Estimates from a network trained on simulations for real and hypothetical materials (not first-principles results).

compound  method  remark  formation energy [eV/atom]
melt-quenched amorphous Te-Sb-As (27 at.% Sb and 18 at.% As, balance Te)  ML-r2SCAN+rVV10  a learned potential made the glass  0.05